Output of a DFT surrogate for known or invented materials (not calculations)

NbB2/6H-SiC (0001) metal-semiconductor junction | ML-r²SCAN with HSE06 band edges (remark: this method failed a lab check) | barrier height Φ_Bn 0.1 eV
V13Cr2(1 0 4) (space group P-1) | ML-r2SCAN meta-GGA | E_surf 2.5 J/m²